Predictions of a model fitted to DFT for materials that may not exist (not first-principles results)

Within ML-HSE06 with spin–orbit coupling, the Si0.875Sn0.125/Si0.9375Ge0.0625 heterojunction on a (001) Ge substrate (remark: this method failed a lab check) is found to have an electron barrier from the first layer into the second of -0.2 eV.
the GaAs0.9375Sb0.0625/Si heterojunction on a (001) Si0.0625Ge0.9375 substrate was studied in ML-HSE06 with spin–orbit coupling (remark: this method failed a lab check), where its electron barrier from the first layer into the second equals -0.6 eV.
In0.6875Ga0.3125As0.25P0.75/Hg0.0625Mg0.9375S0.9375Te0.0625 on GaAs(001) was studied in ML-HSE06 with spin–orbit coupling (remark: this method failed a lab check), where its electron barrier from the first layer into the second equals 0.4 eV.
Within ML-HSE06 with spin–orbit coupling, InAs/Hg0.3125Zn0.5625Cd0.125S0.125Se0.875 on GaSb(110) (remark: this method failed a lab check) is found to have an electron barrier from the first layer into the second of 0.0 eV.
Within ML-HSE06 with spin–orbit coupling, the InP/Zn0.5625Mg0.4375Se heterojunction on a (001) GaAs substrate (remark: this method failed a lab check) is found to have an electron barrier from the first layer into the second of 0.4 eV.
In0.25Ga0.75As0.4375P0.5625/In0.3125Ga0.6875P on GaAs(001) was studied in ML-HSE06 with spin–orbit coupling (remark: this method failed a lab check), where its electron barrier from the first layer into the second equals 0.2 eV.
Within ML-HSE06 with spin–orbit coupling, GaAs/In0.25Al0.75N on Al0.1875Ga0.8125N(0001) (remark: this method failed a lab check) is found to have an electron barrier from the first layer into the second of 0.2 eV.
Within ML-HSE06 with spin–orbit coupling, the In0.875Ga0.125As/Al0.125Ga0.875As0.1875Sb0.8125 heterojunction on a (001) InP substrate (remark: this method failed a lab check) is found to have an electron barrier from the first layer into the second of 1.0 eV.
Within ML-HSE06 with spin–orbit coupling, the In0.25Ga0.75As/In0.125Al0.6875Ga0.1875As0.625Sb0.375 heterojunction on a (001) AlAs0.875P0.125 substrate (remark: this method failed a lab check) is found to have an electron barrier from the first layer into the second of 0.4 eV.
Within ML-HSE06 with spin–orbit coupling, the Si0.0625Ge0.84375Sn0.09375/Si0.375Ge0.59375Sn0.03125 heterojunction on a (001) Si0.5Ge0.5 substrate (remark: this method failed a lab check) is found to have an electron barrier from the first layer into the second of -0.1 eV.
Within ML-HSE06 with spin–orbit coupling, InAs0.5Sb0.5/In0.25Al0.5Ga0.25As0.1875Sb0.8125 on InAs(001) (remark: this method failed a lab check) is found to have an electron barrier from the first layer into the second of 0.9 eV.
the Al0.6875Ga0.3125As0.875P0.125/GaP0.5625Sb0.4375 heterojunction on a (110) GaAs substrate was studied in ML-HSE06 with spin–orbit coupling (remark: this method failed a lab check), where its electron barrier from the first layer into the second equals 0.0 eV.